Neural-network predictions for real and hypothetical materials (not calculations).

According to ML-r2SCAN with HSE06 band edges, Li incorporated on the Ca sublattice (LiCa) in Bi3Ca6P in P21/c, #14 (remark: further charges may be stable) has an acceptor ionization energy (0/-1) of 0.12 eV.

At the ML-r2SCAN+rVV10 with HSE06 band edges level, I on Se's site in BaIn2Se4 in Fddd (remark: further charges may be stable) shows an acceptor ionization energy (0/-1) of 2.37 eV.

At the ML-DD-RSH-CAM level, interstitial O in Sr2Ta2O7 in P21/c (remark: further charges may be stable) shows an acceptor ionization energy (0/-1) of 3.48 eV.

At the ML-DFT-HSE06 level, a Cl-on-Te antisite defect (ClTe) in Ca2TeCl2 in I4/mmm, #139 (remark: further charges may be stable) shows an acceptor ionization energy (0/-1) of 2.80 eV.

At the ML-DFT-HSE06 level, a H interstitial (H_{i}) in C11H12N4 in P-1, #2 (remark: further charges may be stable) shows an acceptor ionization energy (0/-1) of 2.51 eV.

According to ML-r2SCAN with HSE06 band edges, Li incorporated on the Mg sublattice (LiMg) in LiNbO3-type magnesium metastannate (remark: further charges may be stable) has an acceptor ionization energy (0/-1) of 1.38 eV.

According to ML-r2SCAN with HSE06 band edges, F incorporated on the O sublattice (FO) in Zn3Cd2O5 in Cmc21, #36 (remark: further charges may be stable) has an acceptor ionization energy (0/-1) of 2.17 eV.

At the ML-r2SCAN with HSE06 band edges level, Rb on Te's site in RbAg3Te2 in P-1 (remark: further charges may be stable) shows an acceptor ionization energy (0/-1) of 0.54 eV.